Properties predicted by machine learning for known or invented materials (not calculations):

Au2(Te2S5)(TeS3)2 [C2/c]
functional: ML-DFT-r2SCAN
static permittivity: 16.0

Ca3PCl3 [Pm-3m, no. 221]
functional: ML-r2SCAN and r2SCAN+rVV10
static permittivity: 9.4

thallium zinc phosphate [P21, no. 4]
functional: ML-DFT-r2SCAN
static permittivity: 12.6

BaY2MgO5 [Immm, no. 71]
functional: ML-r2SCAN+U and HSE06
static permittivity: 22.5

ScSbS3 [Pnma, no. 62]
functional: ML-r2SCAN and r2SCAN+rVV10
static permittivity: 24.4

BiH3 [Pnma, no. 62]
functional: ML-DFT-r2SCAN
static permittivity: 25.2

lead fluoride [P41212, no. 92]
functional: ML-DFT-r2SCAN
static permittivity: 20.6

Nd4Sb2O9 [P-3c1]
functional: ML-DFT-r2SCAN
static permittivity: 18.2